Within ML-DFT-r2SCAN, the hexagonal ReRuB2(0001) surface [P-6m2] is found to have a surface energy of 3.26 J/m^2.

Within ML-DFT-r2SCAN, paired Ga-on-Sr and Sr-on-Ga antisites in trigonal SrGa2GeSiO8 [P3c1] (charge: 0) is found to have a close anti-site pair energy of 4.83 eV.

Within ML-RPBE, the orthorhombic MgAlTeP3(010) surface [P212121] is found to have a ΔE_O (RPBE) of -0.26 eV.

β-Al0.5In0.5GaO3/β-Al0.75Ga1.25O3 on β-AlGaO3(−201) was studied in an ML model of a dielectric-dependent hybrid + spin-orbit coupling (remark: this method failed a lab check), where its valence-band edge of the first layer above that of the second layer equals 0.61 eV.